Calculated results with some random noise added

beta-gallium oxide (space group C2/m, no. 12), C–C defect pair (C_O–C_O)
functional: approximate HSE06
remark: the host may rearrange around C_O(+2)
E_b (isolated defects minus complex) for C_O (q = 0) + C_O (q = +2) → (C_O-C_O) (q = +2): 3.48 eV